Read every value below as a machine-learned estimate of what the stated method would give, not as a calculation or measurement. Some random noise has been added.

For the Pd (111)/S-ended 211 MAX-structured Ti2SC (0001) interface after the addition of 1.6e14 atoms/cm² of fluorine (remark: not checked against measurements), the relaxed work of adhesion expected from estimated r2SCAN meta-GGA is 0.82 J/m².
Question: For a defect pair of a carbon interstitial defect and oxygen-site nitrogen in rutile TiO2 (P4_2/mnm), what is the pair binding energy (neutral pair from neutral constituents, positive if bound) in estimated HSE06 hybrid DFT? Answer: 2.09 eV.
For a system consisting of magnesium occupying one Ge site in the interfacial region of OsB2 (relaxed from COD 1510804)/Ge (001) (remark: an idealized interface), the estimated r2SCAN meta-GGA best-site segregation energy (interface minus semiconductor interior) is -2.08 eV.
Within the estimated HSE06 hybrid DFT approximation, the pair binding energy for neutral defects (positive = bound) for a carbon interstitial adjacent to a tungsten dopant on a germanium site (C_{i}–W_{Ge}) in zinc-blende SiGe (F-43m, #216, modeled as an ordered alloy) takes the value 2.17 eV.
In estimated r2SCAN meta-GGA, the relaxed film-substrate work of separation associated with Au (111) bonded to CrB-structured VB (101) with hydrogen at 3/4 monolayer coverage in between (remark: not checked against measurements) is about 0.9 J/m².
When an interstitial carbon atom at an interface site in the TaRh3/Si (110) stack (remark: an idealized interface) is treated with estimated r2SCAN meta-GGA, the interfacial dopant segregation energy is about -2.13 eV.
This section concerns the Mo<sub>W</sub>–O<sub>S</sub> pair in 2H-tungsten disulfide (P6<sub>3</sub>/mmc), whose complex binding energy (neutral pair from neutral constituents, positive = bound) in estimated HSE06 hybrid DFT is about -0.32 eV.
